Throughout this document, values are a machine-learned model's estimates of what the named functional would produce, not calculations or measurements. Some random noise has been added.

According to surrogate r2SCAN meta-GGA, the segregation energy per dopant atom for an extra S atom between lattice sites at the ScPd3/silicon(111) interface (remark: an idealized interface) equals -1.91 eV.
Note on the Mo3Ga/silicon(001) heterointerface hosting interstitial Hf (remark: an idealized interface): interfacial segregation energy (energy at the preferred interface site, taking the semiconductor interior as zero) with surrogate r2SCAN meta-GGA is about -2.58 eV.
Q: What is the surrogate r2SCAN meta-GGA interface segregation energy for Al on the Si sublattice located at the SiGe(110)/Ti5Ge3 (Mn5Si3 type) boundary (remark: an idealized interface)? A: -1.29 eV.
We consider an interstitial W atom where Er5Si3 meets silicon(001) (remark: an idealized interface), for which the surrogate r2SCAN meta-GGA best-site segregation energy (interface minus semiconductor interior) is -2.6 eV.
The entry for the Zr5Ge3 (Mn5Si3 type)/germanium(111) interface with the Ga-on-Ge substitution (remark: an idealized interface) records the surrogate r2SCAN meta-GGA interface segregation energy as about -0.4 eV.
Density functional theory with surrogate r2SCAN meta-GGA puts the interface segregation energy (lowest-energy interface site minus semiconductor bulk site) for Cl at an interstitial site at an interface site in the calcium (fcc)/SiGe(110) stack (remark: an idealized interface) at about -6.1 eV.
Note that the surrogate r2SCAN meta-GGA segregation energy (energy change on moving the dopant from inside the semiconductor to its most stable interface site) for an interstitial Ni atom at the interface of scandium (hcp) on germanium(001) (remark: an idealized interface) is -1.2 eV.
For the nickel/silicon(001) heterointerface hosting the Sc_i defect (remark: an idealized interface), surrogate r2SCAN meta-GGA gives the segregation energy per dopant atom as -3.6 eV.
According to surrogate r2SCAN meta-GGA, the interfacial dopant segregation energy for interstitial Fe at the buried interface of gadolinium monosilicide (FeB type)-covered SiGe(110) (remark: an idealized interface) equals -2.8 eV.
